Task: estimate the ML-r2SCAN with HSE06 band edges result for the c-BN(110)–AuAl2 interface (remark: this method failed a lab check).
Answer: φBn 2.49 eV

Q: What does ML-r2SCAN with HSE06 band edges give for the α-Ga2O3(11-20)–ZrOs2 interface (remark: this method failed a lab check)?
A: The φBn is 0.63 eV.

Task: estimate the ML-r2SCAN with HSE06 band edges result for the AlGaN2(10-10)–ZrIr3 interface (remark: this method failed a lab check).
Answer: φBn 2.11 eV

Q: What does ML-r2SCAN with HSE06 band edges give for the β-Ga2O3(010)–WNi4 interface (remark: this method failed a lab check)?
A: The φBn is 0.76 eV.

Q: What does ML-r2SCAN with HSE06 band edges give for PdGa5 on 6H-SiC(0001) (remark: this method failed a lab check)?
A: The φBn is 1.21 eV.

Task: estimate the ML-r2SCAN with HSE06 band edges result for the H-terminated diamond(110)–ScGe interface (remark: this method failed a lab check).
Answer: φBn 4.70 eV

Q: What does ML-r2SCAN with HSE06 band edges give for the H-terminated diamond(110)–Ni3B interface (remark: this method failed a lab check)?
A: The φBn is 4.85 eV.

Task: estimate the ML-r2SCAN with HSE06 band edges result for the Si(110)–TiCu interface, with Be segregation (remark: this method failed a lab check).
Answer: φBn 0.40 eV

Task: estimate the ML-r2SCAN with HSE06 band edges result for the AlP(001)–Pt3Pb interface (remark: this method failed a lab check).
Answer: φBn 0.81 eV

Q: What does ML-r2SCAN with HSE06 band edges give for the O-terminated diamond(110)–Mo3P interface (remark: this method failed a lab check)?
A: The φBn is 3.53 eV.

Task: estimate the ML-r2SCAN with HSE06 band edges result for the In2AsP(001)–Nb3In interface (remark: this method failed a lab check).
Answer: φBn -0.04 eV

Q: What does ML-r2SCAN with HSE06 band edges give for ScNiSi on GaN(10-10) (remark: this method failed a lab check)?
A: The φBn is 1.01 eV.

Task: estimate the ML-r2SCAN with HSE06 band edges result for ScNi2Ga on InAs(110) (remark: this method failed a lab check).
Answer: φBn -0.67 eV

Q: What does ML-r2SCAN with HSE06 band edges give for the c-BN(001)–HfMo2 interface (remark: this method failed a lab check)?
A: The φBn is 3.41 eV.

Task: estimate the ML-r2SCAN with HSE06 band edges result for the AlGaN2(10-10)–BaSi interface (remark: this method failed a lab check).
Answer: φBn 1.68 eV

Q: What does ML-r2SCAN with HSE06 band edges give for the c-BN(110)–ScNi2 interface (remark: this method failed a lab check)?
A: The φBn is 2.89 eV.